Approximate values from a learned model for possibly hypothetical materials:

[ML-r²SCAN+rVV10] arsenic in #166, Ag in dilute solid solution: dissolution energy from the elemental solute = 1.01 eV
[ML-r²SCAN] Ti4GeN3 in P2/c, (010) surface: specific surface energy = 1.64 J/m2
[ML-HSE] Al3Cr4BTe4O24 in Pmmm: predicted band gap E_g = 3.03 eV
[ML-r²SCAN and r²SCAN+rVV10] SrZnS₂ in #62: electronic dielectric constant = 5.02
[ML-r²SCAN+rVV10 with HSE06 band edges] ScRh₃(100) (Pm3̄m) deposited on Ga₂O₃(100) (C2/m) (remark: this method failed a lab check): n-type Schottky barrier = 0.13 eV
[ML-HSE] lithium digermanate in #37: electronic dielectric constant = 2.72
[ML-r²SCAN+rVV10] I-42d ZnGeAs2(100) on R3c ZnSnO3(11-20) (remark: this method failed a lab check): W_sep = 1.31 J/m2
[ML-HSE] Si4C4O in P-3m1, B on C's site (remark: further charges may be stable): (+1/0) defect level above the top of the valence band = 0.06 eV